Task: estimate the ML-HSE06 with spin–orbit coupling result for the AlSb$_{0.3125}$As$_{0.6875}$/AlSb$_{0.25}$As$_{0.75}$ heterojunction, coherently strained to (110)-oriented GaAs (remark: this method failed a lab check).
Answer: conduction band discontinuity ΔE$_{c}$ (positive if higher in AlAs$_{0.75}$Sb$_{0.25}$) 0.02 eV

Q: What does ML-HSE06 with spin–orbit coupling give for Al0.6875Ga0.3125Sb/In0.0625Ga0.9375As0.4375Sb0.5625 on InP(110) (remark: this method failed a lab check)?
A: The conduction band discontinuity ΔE$_{c}$ (positive if higher in In$_{0.0625}$Ga$_{0.9375}$As$_{0.4375}$Sb$_{0.5625}$) is -0.25 eV.

Task: estimate the ML-HSE06 with spin–orbit coupling result for Al0.75Ga0.25Sb/CdS on GaAs(110) (remark: this method failed a lab check).
Answer: conduction band discontinuity ΔE$_{c}$ (positive if higher in CdS) -0.38 eV

Task: estimate the ML-HSE06 with spin–orbit coupling result for the Ga$_{0.9375}$Al$_{0.0625}$Sb/In$_{0.0625}$Al$_{0.6875}$Ga$_{0.25}$Sb heterojunction, coherently strained to (110)-oriented GaSb (remark: this method failed a lab check).
Answer: conduction band discontinuity ΔE$_{c}$ (positive if higher in In$_{0.0625}$Al$_{0.6875}$Ga$_{0.25}$Sb) 0.40 eV